# Properties predicted by machine learning for known or invented materials (not calculations)

1. SrRh$_{2}$Zn$_{9}$ (I4$_{1}$/amd, tetragonal): ML-r2SCAN meta-GGA quasi-static Q$_{LSPR}$ (−ε$_{1}$/ε$_{2}$) at 633 nm 0.49
2. Y$_{2}$Ni$_{3}$IrSn$_{4}$ (P$\bar{4}$m2, tetragonal): ML-r2SCAN meta-GGA quasi-static Q$_{LSPR}$ (−ε$_{1}$/ε$_{2}$) at 633 nm 0.12
3. Ca$_{6}$HfAl$_{12}$Si$_{9}$Ag$_{6}$ (P4/mmm, tetragonal): ML-r2SCAN meta-GGA quasi-static Q$_{LSPR}$ (−ε$_{1}$/ε$_{2}$) at 633 nm 0.00
4. Sc$_{5}$Te$_{6}$ (C2/m, monoclinic): ML-r²SCAN+rVV10 quasi-static Q$_{LSPR}$ (−ε$_{1}$/ε$_{2}$) at 633 nm 0.02